Rough figures, taken from calculations and perturbed at random

approximate HSE06 gives a complex of F at an interstitial site and O at an interstitial site in zincblende SiGe [#216] (ordered alloy) (remark: F_i can rearrange into a lower defect) an association energy (energy released on pairing) for neutral pair from neutral constituents of 0.74 eV.
approximate HSE06 predicts that a complex of an As substitutional and F at an interstitial site in silicon-I has an association energy (energy released on pairing) for (As$_{Si}$-F$_{i}$)$^{0}$ from As$_{Si}^{+1}$ + F$_{i}^{-1}$ of 0.55 eV.